Throughout this document, values are a machine-learned model's estimates of what the named functional would produce, not calculations or measurements. Some random noise has been added.

With exchange and correlation described by ML-estimated r2SCAN meta-GGA, the relaxed work of separation for a layer of Rh(001) on a substrate of SiO2(0001) (quartz structure) with O at 11.7 atoms per nm² sandwiched between them (remark: not checked against measurements) is 0.0 J m⁻².
The value we adopt for the ML-estimated r2SCAN+rVV10 work of separation of Co(0001) deposited over 8.0e14 O atoms per square centimetre on Ta3N5(011) (pseudobrookite structure) (remark: this method failed its lab check) is 0.9 J m⁻².
ML-estimated r2SCAN meta-GGA | the Ta(110)-on-Nb2O5(111) (B-type pentoxide structure) interface carrying 6.9e14 N atoms per square centimetre (remark: not checked against measurements) | work of separation (relaxed separated slabs minus the joined interface, per unit area, with the impurity on its preferred side) | 1.37 J m⁻²
Within the ML-estimated r2SCAN+rVV10 approximation, the relaxed separation work for Pd(001) on Al2O3(11-20) (corundum structure) with 0.78 ML of Zr between them (remark: this method failed a lab check: a work of adhesion's change between two substrates) takes the value 2.72 J m⁻².
Within the ML-estimated r2SCAN+rVV10 approximation, the work of separation (relaxed separated slabs minus the joined interface, per unit area, with the impurity on its preferred side) for an overlayer of Rh(001) on AlF3(10-10) (rhombohedral trifluoride structure) with P at a dose of 2.5e14 cm^-2 at the buried interface (remark: this method failed a lab check: a work of adhesion's change between two substrates) takes the value about 0.29 J m⁻².
The work of separation for Pt(111) on SiO2(001) (α-cristobalite structure) with 0.60 ML of P between them (remark: this method failed a lab check: a work of adhesion's change between two substrates), according to ML-estimated r2SCAN+rVV10, is about 1.7 J m⁻².
Checked the ML-estimated r2SCAN meta-GGA impurity-modified work of separation for the Au(001)/TaC(001) (rock salt structure) interface with F at a dose of 1.3e15 cm^-2 (remark: not checked against measurements) and got 0.5 J m⁻².
Applied to the Pt(001)-on-Si3N4(0001) (β-silicon nitride structure) interface carrying 10.0 atoms/nm² of S (remark: this method failed its lab check), ML-estimated r2SCAN+rVV10 gives the relaxed interfacial work of separation as 0.7 J m⁻².
If ML-estimated r2SCAN+rVV10 is used for a layer of Ni(001) on a substrate of PtCoO2(01-12) (delafossite structure) with 12.3 O atoms per square nanometre sandwiched between them (remark: this method has passed no lab check, and failed one on pairs that react), the resulting relaxed work of separation (cost per unit area of detaching the film, with the impurity on the more favourable face) is 1.7 J m⁻².
The value we adopt for the ML-estimated r2SCAN+rVV10 work of separation (relaxed, with the impurity staying on whichever surface gives the lower energy) of Al-terminated Ti2AlC(0001) (211 MAX structure) covered first with F at an areal density of 5.7 nm^-2 and then with Sr(111) (remark: this method has passed no lab check, and failed one on pairs that react) is 1.2 J m⁻².
Evaluating the relaxed work of adhesion for an interface holding 11.9 S atoms per square nanometre between Ag(111) and RuO2(110) (rutile structure) (remark: not checked against measurements) with ML-estimated r2SCAN meta-GGA gives 0.47 J m⁻².
The ML-estimated r2SCAN+rVV10 functional places the work of separation (relaxed separated slabs minus the joined interface, per unit area, with the impurity on its preferred side) for a film of Pt(001) on TiO2(100) (rutile structure) with Zr at a coverage of 0.90 ML at the interface (remark: this method failed a lab check: a work of adhesion's change between two substrates) at 1.9 J m⁻².
